## tetragonal Ga2GeSe (space group I-42d), gallium-site silicon (Si(Ga))
ML-r2SCAN with HSE06 band edges results
remark: further charges may be stable
(+/0) charge transition level above the VBM: 1.18 eV

## trigonal Cu2SrGeS4 (space group P3_221), germanium-site antimony (Sb(Ge))
ML-r2SCAN with HSE06 band edges results
remark: further charges may be stable
(+/0) charge transition level above the VBM: 1.16 eV

## monoclinic AsSe2 (space group C2), selenium-site bromine (Br(Se))
ML-DD-RSH-CAM results
remark: further charges may be stable
(+/0) charge transition level above the VBM: 1.24 eV

## orthorhombic platinum disulfide (space group Pnnm), sulfur-site iodine (I(S))
ML-DFT-HSE06 results
remark: further charges may be stable
(+/0) charge transition level above the VBM: 1.12 eV